Machine-learning estimates, not calculations

crystal; functional; remark; work of separation [J/m^2]
LaCd (110) (Pm-3m) on a CaBr2 (110) (Pnnm) substrate; estimated r²SCAN+rVV10; this method failed a lab check: work of separation; 0.48
Os (0001) (P6_3/mmc) on a ScBO3 (10-14) (R-3c) substrate; estimated r²SCAN+rVV10; this method failed a lab check: work of separation; 1.13